Rough figures, taken from calculations and perturbed at random

crystal	case	method	remark	result
ZnO	sodium dopant on a zinc site paired with a sulfur dopant on an oxygen site	approximate HSE06 hybrid DFT	-	trap level E<sub>t</sub> − E<sub>v</sub> (-/+) 0.59 eV
4H-SiC	antisite carbon on the silicon sublattice paired with a silicon monovacancy	approximate HSE06 hybrid DFT	C_Si–v_Si can rearrange into a lower defect	trap level E<sub>t</sub> − E<sub>v</sub> (3-/2-) 2.73 eV